Output of a DFT surrogate for real and hypothetical materials (not first-principles results).

We ran ML-r²SCAN on the (001) surface plane of LiMn31Sn8Sb12 (Pm, #6) and found that its energy of oxygen adsorption with the regularized-restored SCAN (r²SCAN) functional is -0.77 eV.
When the (001) surface plane of Ru3Zn4 (Immm, #71) is calculated with an ML model of the study of adsorption in HSE06+D4 (starting from r2SCAN's structures), the E_ads(H) from HSE06+D4 is -0.25 eV.
We ran an ML model of the study of adsorption in HSE06 (starting from r2SCAN's structures) on the (001) surface plane of Ba3Sm2Te6 (I4/mmm, #139) and found that its CO adsorption energy (HSE06) is -0.29 eV.
When the (001) surface of V2Cr2Al (I4/mmm) is calculated with ML-RPBE, the E_ad of H using RPBE is -0.49 eV.
When the (001) surface plane of TiAl12 (I4/m, #87) is calculated with ML-r²SCAN, the energy of hydrogen adsorption with the regularized-restored SCAN (r²SCAN) functional is 0.01 eV.
When the (001) surface of Mo3ReRh2 (P4/mmm) is calculated with ML-RPBE, the E_ad of O using RPBE is -0.96 eV.
We ran ML-r²SCAN on the (001) surface plane of CaCo2SiC (Cmcm, #63) and found that its *CO adsorption energy ΔE from r2SCAN is -2.40 eV.
When the (11-26) surface plane of Pd12Cu6Sb (R-3, #148) is calculated with ML-RPBE, the E_ad of N using RPBE is 0.78 eV.
We ran ML-RPBE on the (102) surface plane of Zr2Nb (P4/nmm, #129) and found that its E_ad of O using RPBE is -3.02 eV.
We ran ML-RPBE on the (331) surface plane of Li2RhBi (F-43m, #216) and found that its E_ad of H using RPBE is -0.35 eV.
We ran ML-RPBE on the (101) surface plane of La5ON4 (I4/m, #87) and found that its E_ad of C using RPBE is 2.90 eV.
We ran ML-RPBE on the (110) surface of Mn3Ni6Ge2 (Im-3m) and found that its RPBE adsorption energy of OH is -0.59 eV.
When the (101) surface plane of SrLaZn (I4mm, #107) is calculated with an ML model of the study of adsorption in HSE06+D4 (starting from r2SCAN's structures), the E_ads(H) from HSE06+D4 is -0.88 eV.
When the (100) surface plane of TiSi4 (Im-3m, #229) is calculated with ML-r²SCAN, the energy of oxygen adsorption with the regularized-restored SCAN (r²SCAN) functional is -1.14 eV.
We ran ML-RPBE on the (001) surface of LaCuMgS3 (Cmcm) and found that its RPBE adsorption energy of CO is -0.44 eV.
When the (112) surface plane of SmCo2Ge2 (I4/mmm, #139) is calculated with ML-RPBE, the RPBE adsorption energy of CO is -1.79 eV.